These calculated values have been blurred a little, so none is exact.

For a system consisting of a F-on-O substitution neighboring a B-on-Mg substitution in MgO (remark: B_Mg–F_O can rearrange into a lower defect), the approximate HSE06 charge-state transition level (+2/+1) under the CBM is 1.4 eV.
We consider the H interstitial neighboring an O-site vacancy in quartz-type GeO2 (remark: v_O–H_i(+3) may not be converged), for which the approximate HSE06 charge-state transition level (+3/+1) under the CBM is 3.64 eV.
In approximate HSE06, the charge-state transition level (0/-1) under the CBM associated with Sn on Hf's site next to Y on Hf's site in monoclinic HfO2 (P21/c) is about 5.05 eV.
Q: What is the approximate HSE06 charge-state transition level (0/-2) under the CBM for a Li-on-Mg substitution neighboring a Ga-on-Mg substitution in MgO? A: about 0.43 eV.
Approximate HSE06 charge-state transition level (-2/-3) under the CBM for the N interstitial neighboring a Ta-on-Hf substitution in monoclinic HfO2 (remark: Ta_Hf–N_i(-2) can rearrange into a lower defect; Ta_Hf–N_i can rearrange into a lower defect): 0.4 eV.
For Si on Al's site next to Ti on Al's site in α-Al2O3 (R-3c), approximate HSE06 gives the charge-state transition level (-3/-4) under the CBM as 0.0 eV.
In approximate HSE06, the charge-state transition level (0/-1) under the CBM associated with an Y-on-Zr substitution neighboring a Ca-on-Zr substitution in monoclinic ZrO2 (remark: the host may rearrange around Ca_Zr–Y_Zr(0); the host may rearrange around Ca_Zr–Y_Zr(-1)) is 4.39 eV.
We report the approximate HSE06 charge-state transition level (+1/0) under the CBM for a Ti-on-Hf substitution neighboring an In-on-Hf substitution in monoclinic HfO2 (#14) (remark: the host may rearrange around In_Hf–Ti_Hf(+1)) as 5.38 eV.
Using approximate HSE06, we find that the charge-state transition level (0/-1) under the CBM for substitutional O neighboring substitutional Ge in cubic diamond (C) is about 1.51 eV.
Based on approximate HSE06, the charge-state transition level (+1/0) under the CBM for S on Si's site next to interstitial Cl in diamond cubic Si (Fd-3m) is estimated at about -0.13 eV.
Within the approximate HSE06 approximation, the charge-state transition level (+2/0) under the CBM for an O-on-P substitution neighboring an O-on-P substitution in InP takes the value about 1.08 eV.
The approximate HSE06 charge-state transition level (0/-1) under the CBM for a lattice vacancy neighboring substitutional Se in Si is about 0.0 eV.
For a C-on-Al substitution in alpha-Al2O3, we find the approximate HSE06 charge-state transition level (+1/0) under the CBM to be 2.80 eV.
